Machine-learning estimates for known or invented materials (not simulated directly).

According to ML-r2SCAN+rVV10, MgMn3Se4 [Pmn21] (at 300 K) has a lattice thermal conductivity κl in the absence of isotopic disorder of 7.8 W m⁻¹ K⁻¹.
According to ML-r2SCAN+rVV10, cubic CoSiTa [#216] has a κL (avg., isotopically pure, 300 K, r2SCAN-BTE) of 41 W m⁻¹ K⁻¹.
According to ML-r²SCAN, tetragonal CdGeNa₂O₄ [#121] (at 300 K) has a lattice thermal conductivity κl in the absence of isotopic disorder of 5.2 W m⁻¹ K⁻¹.
According to ML-r2SCAN+rVV10, Cs4LaAc3S8 [R-3m] (at 300 K) has a lattice thermal conductivity κl in the absence of isotopic disorder of 2.05 W m⁻¹ K⁻¹.